Output of a DFT surrogate for materials that may not exist.

VAu2 on c-BN(110) / ML-r2SCAN with HSE06 band edges (remark: this method failed a lab check) / barrier height ΦBn 2.9 eV
amorphous Al0.8Er0.2O1.5 on GaSb / ML-r2SCAN with hybrid band edges (remark: a learned potential made the glass; this method failed a lab check; 4f levels left out) / electron barrier height 2.4 eV
I4/mmm Dy2O2Te(103) with a Pm-3m KTaO3(110) overlayer / ML-r2SCAN+rVV10 (remark: this method failed a lab check) / work of separation (WoS) 1.4 J/m^2
junction between InGaAs (In content 68.75%) and In0.0625Ga0.9375As0.0625P0.9375, pseudomorphic on GaAs(001) / ML-HSE06 + SOC (remark: this method failed a lab check) / CBO (second layer − the first layer) 0.6 eV
P6/mmm SrAg5(0001) deposited on Pbam PbZrO3(100) / ML-r2SCAN+rVV10 with HSE06 band edges (remark: this method failed a lab check) / barrier height ΦBn 1.4 eV
Cs3BaF5 [I4/mcm], (301) surface, from the bulk band edges / ML-r2SCAN+rVV10 / ionization potential 5.6 eV
non-crystalline Al2O3-SiO2-Ta2O5-TiO2 (molar ratio 35.4:41.5:18.5:4.6) / ML-r2SCAN (remark: a learned potential made the glass) / formation energy -3.0 eV atom⁻¹
ErAl3(BO3)4 [R32] / ML-r2SCAN / effective mass of holes 9 m_e
Ca2Cu(SeO3)3 [P-1] / ML-r2SCAN (remark: without LO-TO splitting) / highest-frequency Γ mode without LO–TO splitting 858 cm^-1
HfMn2C2 [P-1] / ML-r2SCAN / plasma frequency 2.6 eV
NaGeAsS [R3m] / ML-HSE06 / static dielectric constant 11
K3Pb2NpS6 [C2/m], Pb_Np + Np_Pb antisite pair, charge: 0 / ML-r2SCAN+rVV10 / site-exchange energy for two neighboring atoms 0.9 eV
Pnma Co2Si(101) on Fm-3m Cs2TeCl6(111) / ML-r2SCAN+rVV10 (remark: this method failed a lab check) / work of separation (WoS) 0.7 J/m^2
Rh2Sb on AlN(000-1) / ML-r2SCAN with HSE06 band edges (remark: this method failed a lab check) / barrier height ΦBn 3.5 eV
Mn3Cr2Fe2CoGe4 [Imm2] / ML-r2SCAN / modulus of rigidity (G) 71 GPa
Mo(110) on WO2(111) (tugarinovite structure) / ML-r2SCAN+rVV10 (remark: this method failed a lab check) / interfacial cleavage energy 2.7 J/m^2